Machine-learning estimates, not calculations

With surrogate r²SCAN+rVV10, we obtain for the I4/m Ti₄O₅(001)/I4̄2m V₃S(100) interface a work of separation of 2.75 J/m². With surrogate r²SCAN+rVV10, we obtain for the P4/mmm NbRu(110)/P2₁2₁2 Pd₇Se₄(100) interface a work of separation of 3.4 J/m². Calculations on Pm-3m Pd3Sn(111) on R-3m GeSb2Te4(0001) with surrogate r²SCAN+rVV10 (remark: this method failed a lab check: work of separation) yield a work of separation of 1.03 J/m². With surrogate r²SCAN+rVV10, we obtain for the Pm3̄m LiTl(110)/P2₁3 ZrOS(110) interface (remark: this method failed a lab check: work of separation) a work of separation of 1.12 J/m². Calculations on the I4/mcm Mo₂B(101)/Pnma Cr₃C₂(001) interface with surrogate r²SCAN+rVV10 yield a work of separation of 5.09 J/m². With surrogate r²SCAN+rVV10, we obtain for the Fd3̄m LaNi₂(110)/Fd3̄m La₂Hf₂O₇(110) interface (remark: this method failed a lab check: work of separation) a work of separation of 1.25 J/m². Calculations on P21 Te2O5(10-1) on Fdd2 PtF4(100) with surrogate r²SCAN+rVV10 yield a work of separation of 1.42 J/m². Calculations on I-4 Zr3Te(110) on Fm-3m KH(100) with surrogate r²SCAN+rVV10 (remark: this method failed a lab check: work of separation) yield a work of separation of 1.07 J/m².